According to ML-r2SCAN, Au<sub>2</sub>InSn [Pm, monoclinic] has a magnetization M of 0.000 Bohr magnetons per atom.